BaCa$_{2}$ZrO$_{5}$ (Immm, orthorhombic) was studied in ML-r2SCAN meta-GGA, where its electron effective mass equals 0.8 m_e.

The (01-13) surface of BaZnOS (P3m1) was studied in ML-r2SCAN+rVV10, where its surface energy equals 0.7 J/m2.

LaZr$_{2}$Bi$_{3}$Sb$_{2}$ (I$\bar{4}$2d, tetragonal) was studied in ML-r2SCAN meta-GGA, where its mean linear thermal expansion at 300 K equals 12 ppm/K.

Within ML-r2SCAN with hybrid band edges, a-Ta$_{0.7}$Hf$_{0.3}$O$_{2.35}$ on Ge (remark: a learned potential made the glass; this method failed a lab check) is found to have an electron barrier of 1.9 eV.